ML-r2SCAN meta-GGA gives Zn$_3$Ru$_2$ in Cmcm, No. 63 a net magnetic moment of 0.00 μB/atom.
ML-r2SCAN+rVV10 predicts that AgIrSc$_2$S$_4$ in R$\bar{3}$m, No. 166 has a net magnetic moment of 0.00 μB/atom.
ML-r2SCAN+rVV10 gives AgS in I4/mmm a net magnetic moment of 0.00 μB/atom.
ML-r2SCAN meta-GGA predicts that Mn$_7$Nb$_{21}$V$_7$CoRh$_7$ in C2/m, No. 12 has a net magnetic moment of 0.00 μB/atom.